CoHf2O5 (P63/mmc) by ML-DFT-HSE06 → estimated electronic band gap 3.57 eV
amorphous Ga48Nb22Si22P8 by ML-DFT-r2SCAN (remark: a learned potential made the glass) → material density 6.15 g/cc
TiN(001) deposited on X1 oxyorthosilicate-structured La2SiO5(−101) by ML-r2SCAN+rVV10 with HSE06 band edges → electron injection barrier 1.77 eV
MgHf4Fe2 (Cmmm) by ML-DFT-r2SCAN → heat of formation 0.04 eV atom⁻¹